Machine-learning estimates, not calculations

monoclinic HfO2 (P21/c), Al-on-Hf substitution and Na on the Hf sublattice on neighbouring sites by estimated HSE06 → binding energy with pair and constituents neutral 1.46 eV